BaMg<sub>3</sub>O<sub>4</sub>(102) slab in I-42m, no. 121 | ML-r2SCAN+rVV10 | ionization energy: 4.20 eV